Machine-learning estimates, not calculations

Calculations on cubic Laves phase NdPt₂(111) grown on trigonal zirconium diselenide (0001) with ML-estimated r2SCAN+rVV10 (remark: this method failed a lab check: work of separation) yield a work of separation of 1.49 J/m².

Calculations on trigonal MgAl₂C₂(0001) grown on tetragonal praseodymium oxyiodide (001) with ML-estimated r2SCAN+rVV10 yield a work of separation of 0.25 J/m².

With ML-estimated r2SCAN+rVV10, we obtain for rutile iridium oxide (110) grown on hexagonal cobalt(10-10) a work of separation of 2.68 J/m².

Calculations on Hf(0001) on CoSi2(111) (fluorite structure) with ML-estimated r2SCAN+rVV10 (remark: this method has passed no lab check, and failed one on pairs that react) yield a work of separation of 4.18 J/m².